Machine-learning estimates, not calculations

{"formula": "4H-SiC", "sg": "P63mc", "case": "Si on C's site next to Zn on C's site", "xc": "ML-predicted HSE06 hybrid DFT", "remark": "shallow levels aren't counted", "(0/-1) defect level above the top of the valence band [eV]": 1.68}
{"formula": "rock-salt TaC", "case": "diffusion of tantalum-site palladium via tantalum vacancies", "xc": "ML-estimated r2SCAN meta-GGA", "migration barrier [eV]": 4.07}
{"formula": "monoclinic HfO2", "sg": "P21/c, #14", "case": "manganese-potassium pair (Mn_Hf–K_i)", "xc": "surrogate HSE06 hybrid DFT", "pairing energy (positive means attraction) for Mn_Hf[-2] + K_i[+1] ⇌ (Mn_Hf–K_i)[-1] [eV]": 1.14}
{"formula": "ordered Hf0.5Zr0.5O2", "sg": "Pc, #7", "case": "silver-nitrogen pair (Ag_Zr–N_O), ordered alloy", "xc": "ML-estimated HSE06 hybrid DFT", "pairing energy (positive means attraction) for Ag_Zr[-3] + N_O[+1] ⇌ (Ag_Zr–N_O)[-2] [eV]": 1.22}